# A fitted model's guesses for real and hypothetical materials (not simulated directly)

We ran ML-r²SCAN on a learned potential's paths on O migration by the vacancy mechanism in PtAlNbO6 (P-421m) (charge: -2, path: the easiest) and found that its migration barrier is 1.47 eV. We ran ML-r²SCAN+rVV10 on a learned potential's paths on Ge vacancy (V<sub>Ge</sub>) diffusion in GeSbSe (Pnna, No. 52) (ion charge: 2, path: the easiest) and found that its migration barrier is 0.97 eV. We ran ML-r²SCAN on a learned potential's paths on La migration by the vacancy mechanism in LaRhO3 (R-3c) (charge: 3, path: the easiest) and found that its migration barrier is 2.98 eV. When La migration by the vacancy mechanism in LaGaO3 (Pnma) (charge: 3, path: the easiest) is calculated with ML-HSE06 on a learned potential's paths, the migration barrier is 3.52 eV.